Estimates, from a fitted model

For each compound: ML-estimated direct gap [eV]; ML-estimated band gap E_g [eV]; ML-estimated room-temperature thermal conductivity [W/(m K)]
GeS0.3Se0.7 | 1.3 1.30 1.40
P-3m1 Al0.918Ga0.102O2 | 7.0 6.60 10.9
C2/m Al0.1Ga1.9O3 | 5.2 4.97 10.2
lithium fluoride LiF3 | 4.4 3.63 2.83
Ce3Eu2Pb4Se6O35 | 3.0 2.82 2.27
cadmium gallium magnesium sulfide CdGa2Mg4S8 | 3.6 3.51 2.09
NaInCl4 (sodium tetrachloroindate) | 5.6 4.86 1.10
Sn3S2Cl2 | 1.9 1.82 0.82
Mn3SnTeS3 | 1.4 1.45 1.09
PbCSeNCl | 3.4 3.07 0.84
PdBrO | 1.3 1.14 7.1
Ba3ZnAg2Ge2S9 | 3.1 2.72 0.70
EuBa2PO6 | 2.7 3.44 3.15
strontium holmium potassium oxide SrHoKO3 (Pnma, orthorhombic) | 5.7 5.64 2.98
AlBr (aluminum(I) bromide) | 2.5 2.06 2.38
Rb2Fe2SeS3 | 1.5 1.15 2.25